Surrogate-model predictions

monoclinic hafnium oxide (space group #14), (Cu_i + Al_Hf) complex
functional: ML-estimated HSE
remark: shallow levels aren't counted
(2+/1+) charge transition level above the VBM: 0.81 eV

corundum (alumina), (Mo_Al + Ge_Al) complex
functional: estimated HSE
remark: shallow levels aren't counted
(2-/3-) charge transition level above the VBM: 7.72 eV